Estimates for ideal, clean interfaces

## R-3m RbHoO2(10-14)/I41/a CaZnF4(112) junction
estimated r2SCAN+rVV10 results
work of separation: 1 J/m²

## Pmmn Cu3Sn(100)/P-3m1 SrMg2Sb2(0001) junction
estimated r2SCAN+rVV10 results
remark: this method failed a lab check: work of separation
work of separation: 1 J/m²

## Fd-3m C(100) on P21/m TiS3(001)
estimated r2SCAN+rVV10 results
work of separation: 1 J/m²

## F-43m zinc sulfide (100)/P43212 silica(001) junction
estimated r2SCAN+rVV10 results
work of separation: 2.3 J/m²